Estimates for ideal, clean interfaces

{"formula": "GaAs(100)/SrMoO4(001)", "xc": "ML-predicted r²SCAN+rVV10", "work of separation [J/m²]": 0.82}
{"formula": "P63/m AcCl3(10-10) on Fddd RuAl2(001)", "xc": "ML-predicted r²SCAN+rVV10", "work of separation [J/m²]": 0.52}
{"formula": "LaP(100)/UO3(100)", "xc": "ML-predicted r²SCAN+rVV10", "work of separation [J/m²]": 1.51}
{"formula": "Ba2Nb5O9(001)/LaCuO2(01-12)", "xc": "ML-predicted r²SCAN+rVV10", "remark": "this method failed a lab check: work of separation", "work of separation [J/m²]": 1.11}
{"formula": "Pa-3 MgTe2(110) on Fm-3m TbN(100)", "xc": "ML-predicted r²SCAN+rVV10", "work of separation [J/m²]": 0.68}
{"formula": "CuAu3(110)/Ti3InN(100)", "xc": "ML-predicted r²SCAN+rVV10", "work of separation [J/m²]": 3.12}
{"formula": "ZnCl2(110)/ZrSiO4(100)", "xc": "ML-predicted r²SCAN+rVV10", "work of separation [J/m²]": 0.66}
{"formula": "Cd(0001)/Mo2N(001)", "xc": "ML-predicted r²SCAN+rVV10", "work of separation [J/m²]": 1.83}
{"formula": "ScB12(110)/PrCd(110)", "xc": "ML-predicted r²SCAN+rVV10", "work of separation [J/m²]": 3.23}
{"formula": "Pd(001) coating on Ta2O5(110) (B-type pentoxide structure)", "xc": "ML-predicted r²SCAN+rVV10", "remark": "this method failed a lab check: a work of adhesion's change between two substrates", "work of separation [J/m²]": 1.27}
{"formula": "Nb2C(100)/HfN(100)", "xc": "ML-predicted r²SCAN+rVV10", "work of separation [J/m²]": 3.31}
{"formula": "TiH2(101)/TlAsS2(001)", "xc": "ML-predicted r²SCAN+rVV10", "remark": "this method failed a lab check: work of separation", "work of separation [J/m²]": 0.8}
{"formula": "Pd13Te3(111)/Nb(111)", "xc": "ML-predicted r²SCAN+rVV10", "work of separation [J/m²]": 5.01}
{"formula": "TiRu(110)/SrPd5(10-10)", "xc": "ML-predicted r²SCAN+rVV10", "work of separation [J/m²]": 4.33}
{"formula": "Ga(010) on LaScO3(001) (orthorhombic perovskite structure)", "xc": "ML-predicted r²SCAN+rVV10", "remark": "this method failed a lab check: a work of adhesion's change between two substrates", "work of separation [J/m²]": 1.11}
{"formula": "ScSi(010)/Ni2B(110)", "xc": "ML-predicted r²SCAN+rVV10", "work of separation [J/m²]": 3.84}